# Approximate values from a learned model for real and hypothetical materials (not calculations)

[ML-r²SCAN with hybrid band edges] 4H-SiC–a-Sr0.7Si0.3O1.3 interface (remark: a learned potential made the glass; this method failed a lab check): conduction band offset of Sr0.7Si0.3O1.3 with respect to 4H-SiC = 0.6 eV
[ML-r²SCAN+U] monoclinic MgW3O8 (space group C2/m, monoclinic): shear modulus = 99 GPa
[ML-r²SCAN+rVV10] trigonal TlSrP3Si2O13 (space group P-31m, trigonal), temperature: 300: lattice contribution to the thermal conductivity at 300 K (directional average, single isotope per element, r2SCAN + BTE) = 4 W/m-K
[ML-r²SCAN] tetragonal Mg4Pd5Ga (space group P4/mmm, tetragonal): predicted Eg = 0.0 eV